Output of a DFT surrogate for possibly hypothetical materials (not calculations)

## crystalline HfTiN₂ deposited on a-ZrO₂, interfacial oxygen 2 nm⁻²
ML-r2SCAN meta-GGA results
remark: a learned potential made the glass; this method failed a lab check
eWF: 3.9 eV

## KCuCrS₃ [P2/m]
ML-HSE06 hybrid DFT results
estimated energy gap: 0.2 eV